Output of a DFT surrogate for known or invented materials (not calculations).

Task: estimate the ML-r²SCAN with HSE06 band edges result for Li on the As site in Al1 As1 Ge2 In2 Li2 (Cmc2_1, No. 36) (in the growth that favours it most) (remark: further charges may be stable).
Answer: formation energy with Fermi level in mid gap 1.48 eV

Task: estimate the ML model of the study of a defect (r²SCAN+rVV10, against HSE06's band edges, with one trapped carrier's self-interaction removed) result for Li replacing Cd in Al1 As1 Cd1 Se1 (R3m, No. 160) (remark: further charges may be stable).
Answer: defect's formation energy in mid-gap, under the growth that favours it 0.50 eV

Q: What does ML-r²SCAN+rVV10 with HSE06 band edges give for a missing Ba atom in Al1 Ba3 P3 (Cmce, No. 64) (in the growth that favours it most) (remark: further charges may be stable)?
A: The formation energy with Fermi level in mid gap is 2.18 eV.

Q: What does ML-r²SCAN+rVV10 with HSE06 band edges give for interstitial Te in Cs2Sc2ZrTe6 (C2/m) (in the growth that favours it most) (remark: further charges may be stable)?
A: The formation energy with Fermi level in mid gap is 1.31 eV.

Q: What does ML-r²SCAN with HSE06 band edges give for N replacing S in Cd4 O1 S3 (Pmn2_1, No. 31) (in the growth that favours it most) (remark: further charges may be stable)?
A: The formation energy with Fermi level in mid gap is 3.37 eV.

Q: What does ML-r²SCAN+rVV10 with HSE06 band edges give for Nb on S's site in YAgZrS4 (Imma) (in the growth that favours it most) (remark: further charges may be stable)?
A: The formation energy with Fermi level in mid gap is 3.39 eV.

Task: estimate the ML-r²SCAN+rVV10 with HSE06 band edges result for P replacing S in In2 S1 Se2 (C2/m, No. 12) (in the growth that favours it most) (remark: further charges may be stable).
Answer: formation energy with Fermi level in mid gap 1.05 eV

Task: estimate the ML-r²SCAN+rVV10 with HSE06 band edges result for Mn on Sc's site in La4Sc2Te9 (C2/c) (in the growth that favours it most) (remark: further charges may be stable).
Answer: formation energy with Fermi level in mid gap 0.15 eV

Task: estimate the ML-r²SCAN+rVV10 with HSE06 band edges result for C on Sb's site in RbYbSb (P4/nmm) (in the growth that favours it most) (remark: further charges may be stable).
Answer: formation energy with Fermi level in mid gap 3.42 eV

Q: What does an ML model of the study of a defect (r²SCAN+rVV10, against HSE06's band edges, with one trapped carrier's self-interaction removed) give for Cu replacing Hg in Hg1 Te4 Zn3 (Pmn2_1, No. 31) (remark: further charges may be stable)?
A: The defect's formation energy in mid-gap, under the growth that favours it is -0.08 eV.

Q: What does ML-r²SCAN with HSE06 band edges give for Te replacing As in As1 Ru1 V1 (F-43m, No. 216) (in the growth that favours it most) (remark: further charges may be stable)?
A: The formation energy with Fermi level in mid gap is 0.76 eV.

Task: estimate the ML model of the study of a defect (r²SCAN+rVV10, against HSE06's band edges) result for an interstitial Li atom in Cd1 Mg3 Te4 (P-43m, No. 215) (remark: further charges may be stable).
Answer: defect's formation energy in mid-gap, under the growth that favours it 0.11 eV